a Ba0.5Sr0.5HfO3/Y0.5Bi0.5Sc0.25Lu0.75O3 heterostructure (substrate: PrScO3(001)) was studied in an ML model of a dielectric-dependent hybrid+SOC (remark: this method failed a lab check), where its valence band offset of the first layer with respect to the second layer equals -1.6 eV.
cubic CsHgF3 (110) with a bcc Cu (110) overlayer was studied in ML-r²SCAN+rVV10 with HSE06 band edges (remark: this method failed a lab check), where its n-type Schottky barrier height equals 0.3 eV.